Output of a DFT surrogate for real and hypothetical materials

Ba$_{16}$Cu$_{15}$InO$_{24}$ in Cm, #8 by ML-HSE06 hybrid DFT → optical dielectric constant 3.77
C$_5$H$_7$NO in P6$_3$cm, #185 by ML-r2SCAN meta-GGA → optical dielectric constant 2.57
Ca2CuMoO6 in P21/c by ML-HSE06 hybrid DFT → optical dielectric constant 4.98
As$_2$GeTe$_4$ in Cm, #8 by ML-HSE06 hybrid DFT → optical dielectric constant 31.7
AgS$_2$Y in P-42$_1$m, #113 by ML-r2SCAN meta-GGA → r2SCAN high-frequency relative permittivity 6.87
SrWO4 in I41/a by ML-HSE06 hybrid DFT → optical dielectric constant 3.22
GeO$_{32}$Sn$_8$Zn$_{15}$ in C2/m, #12 by ML-r2SCAN meta-GGA → optical dielectric constant 4.43
Sr2CaO3 in Fddd by ML-HSE06 hybrid DFT → optical dielectric constant 3.36
Li6BeZrF12 in I41/amd by ML-HSE06 hybrid DFT → optical dielectric constant 2.03
Mn$_2$O$_6$W in P4$_2$/mnm, #136 by ML-HSE06, on the structure from r2SCAN → optical dielectric constant 6.58
GdAg3Se3 (gadolinium silver selenide) in R-3 by ML-r2SCAN meta-GGA → r2SCAN high-frequency relative permittivity 8.7
GaAlSb2 in P-4m2 by ML-r2SCAN meta-GGA → optical dielectric constant 12.4
CrO$_7$P$_2$Sr in P-1, #2 by ML-HSE06 hybrid DFT → optical dielectric constant 2.77
Er$_2$Se$_7$Sn$_2$ in P2$_1$, #4 by ML-r2SCAN meta-GGA → optical dielectric constant 8.2
S$_5$SeSr$_6$ in C2/m, #12 by ML-r2SCAN and r2SCAN+rVV10 → optical dielectric constant 4.39
B$_2$Ga$_2$Lu$_3$O$_{15}$Rh$_3$ in R-3c, #167 by ML-PBE0 → optical dielectric constant 4.46
Ga12Al4P15N in R3m by ML-r2SCAN meta-GGA → r2SCAN high-frequency relative permittivity 8.8
BaMnO$_7$V$_2$ in P-1, #2 by ML-r2SCAN+U and HSE06 → optical dielectric constant 3.84
CuS$_2$SrTeY in Cmcm, #63 by ML-r2SCAN meta-GGA → r2SCAN high-frequency relative permittivity 6.40
Hf$_2$MoO$_7$ in P-1, #2 by ML-GGA-PBEsol → optical dielectric constant 5.13
O$_{24}$Pd$_7$PtRa$_8$ in Pm, #6 by ML-r2SCAN meta-GGA → optical dielectric constant 5.87
ordered Mg$_{0.5}$Zn$_{0.5}$InF$_3$ in Fm-3m, #225 by ML-HSE06 hybrid DFT → optical dielectric constant 3.49
Al$_2$BaK$_2$Se$_6$Te in P-1, #2 by ML-r2SCAN and r2SCAN+rVV10 → optical dielectric constant 5.05
H$_{18}$Si$_{17}$ in R3, #146 by ML-r2SCAN meta-GGA → r2SCAN high-frequency relative permittivity 4.63